Machine-learning estimates, not calculations

Q: What does ML-estimated HSE06 hybrid DFT give for a Te_O-Ti_Hf pair in monoclinic HfO₂ (space group P2₁/c, no. 14) (remark: shallow levels aren't counted)?
A: The (2+/4+) charge transition level above the VBM is 1.47 eV.